These calculated values have been blurred a little, so none is exact

Within approximate r2SCAN, Ni in interstitial configuration [0] in BeO (wurtzite) is found to have a rate-limiting migration barrier (within the (0 0 1) plane) of 0.59 eV. La on Hf's site next to N on O's site in hafnon, HfSiO4 was studied in approximate HSE06 (remark: La_Hf–N_O(+1) has rearranged away from the named sites; the host may rearrange around La_Hf–N_O(+1)), where its fixed-charge binding energy (q = +1) equals 0.87 eV. Mg occupying one Si site next to Ge occupying one Si site in 4H-SiC (P63mc) was studied in approximate HSE06, where its charge-conserving binding energy for Ge_Si(0) + Mg_Si(+1) → Ge_Si–Mg_Si(+1) equals -0.38 eV. Substitutional Sn on the Si site and one Cu atom in an interstitial position on neighbouring sites in silicon was studied in approximate HSE06, where its thermodynamic charge transition level (+1/0) from the valence band equals 1.3 eV. Beryllium migration by the interstitial mechanism in GeO2 (P3121) (α-quartz, charge +2) was studied in approximate HSE06, where its migration energy (along [0 0 1]) equals 0.61 eV. Within approximate HSE06, one Cl atom in place of a host O atom in the first coordination shell of Fe on the Ga sublattice in beta-Ga2O3 is found to have a binding energy in the neutral charge state of 0.66 eV. Within approximate HSE06, Sn occupying one In site and a vacancy left by a missing O atom side by side in bixbyite In2O3 (Ia-3) is found to have a binding energy (positive if they attract) (Fermi level at mid-gap) of -1.15 eV. Within approximate HSE06, the Zr-on-Hf substitution paired with the S_O substitutional defect at nearest-neighbour distance in monoclinic HfO2 is found to have a binding energy associated with S_O(+4) + Zr_Hf(0) → S_O–Zr_Hf(+4) of 0.02 eV.